Estimates from a network trained on simulations for materials that may not exist (not first-principles results):

| Formula | Space group | Method | Reflectance below the gap |
|---|---|---|---|
| orthorhombic SrAg$_2$SiS$_4$ | No. 23 | ML-hybrid DFT (HSE06) | 0.160 |
| triclinic Ca$_3$Zn$_2$Cd$_3$Ir$_2$O$_{12}$ | No. 1 | ML-hybrid DFT (HSE06) | 0.154 |
| triclinic LaGdAl$_6$Sn$_4$O$_{16}$ | No. 2 | ML-hybrid DFT (HSE06) | 0.099 |
| trigonal Cd$_2$CuSi$_2$Ag$_3$Te$_3$S$_5$ | No. 156 | ML-hybrid DFT (HSE06) | 0.195 |
| trigonal TlScP$_2$S$_6$ | No. 163 | ML-hybrid DFT (HSE06) | 0.159 |
| Ag3PdF7 | Cm | ML-hybrid DFT (HSE06) | 0.125 |
| Ca4SnSe4O10 | I-4m2 | ML-DFT (r2SCAN) | 0.105 |
| monoclinic Ba$_{11}$As$_4$Se$_5$ | No. 9 | ML-hybrid DFT (HSE06) | 0.190 |
| cubic Fr$_2$TlFeF$_6$ | No. 225 | ML-hybrid DFT (HSE06) | 0.0590 |
| monoclinic Ba$_4$Ga$_4$PbSe$_{12}$ | No. 4 | ML-r2SCAN and r2SCAN+rVV10 | 0.190 |
| monoclinic Ca$_3$Ta$_4$O$_{12}$Cl$_2$ | No. 15 | ML-hybrid DFT (HSE06) | 0.108 |
| monoclinic SmMoO$_4$Br | No. 12 | ML-hybrid DFT (HSE06) | 0.090 |
| orthorhombic Mg$_3$As$_2$O$_3$F$_{10}$ | No. 31 | ML-hybrid DFT (HSE06) | 0.0345 |
| triclinic KCaSe$_3$ | No. 2 | ML-r2SCAN and r2SCAN+rVV10 | 0.160 |
| trigonal Mg$_{20}$Zn$_{10}$Sn$_9$O$_{39}$ | No. 164 | ML-DFT (r2SCAN) | 0.135 |
| monoclinic Ba$_5$CaS$_6$ | No. 12 | ML-r2SCAN and r2SCAN+rVV10 | 0.130 |
| CaLuIO6 | P-31c | ML-hybrid DFT (HSE06) | 0.080 |
| trigonal SrBiVO$_6$ | No. 163 | ML-hybrid DFT (HSE06) | 0.127 |
| Ba3NiNb2O9 | P-62c | ML-r2SCAN+U and HSE06 | 0.130 |
| trigonal Pd$_2$ZnF$_6$ | No. 162 | ML-r2SCAN+U and HSE06 | 0.070 |
| monoclinic NaCd$_6$PH$_2$Se$_{10}$ | No. 11 | ML-hybrid DFT (HSE06) | 0.184 |
| CuCa2GaO6 | P1 | ML-hybrid DFT (HSE06) | 0.163 |
| Ho3CuSnS7 | R3 | ML-DFT (r2SCAN) | 0.208 |
| orthorhombic SrTm$_2$S$_4$ | No. 62 | ML-hybrid DFT (HSE06) | 0.155 |